# Neural-network predictions for known or invented materials

1. barium terbium silver sulfide (BaTbAgS₃) (space group C2/m, #12), (010) surface plane: ML-r²SCAN+rVV10 (remark: 4f levels left out) ionization energy 4.56 eV
2. hafnium oxide (010) [Pbca] grown on orthorhombic scandium(III) telluride (001): ML-r²SCAN+rVV10 (remark: this method failed a lab check) separation work 1.23 J m⁻²
3. ZnBaO2 (space group I-42d), (102) surface: ML-RPBE RPBE-calculated hydrogen adsorption energy ΔE_H* 0.03 eV
4. C₁₆H₁₄BaO₈ (space group C2/c, #15), barium vacancy (V_Ba) diffusion, ion charge: 1, path: the easiest: ML-r²SCAN+rVV10 on a learned potential's paths migration barrier 1.67 eV